Estimated by a model fitted to DFT

With ML-r2SCAN+rVV10, we obtain for a trigonal CaMg2N2(10-11)/scheelite-type SrZnF4(101) junction a work of separation of 1.57 J m-2.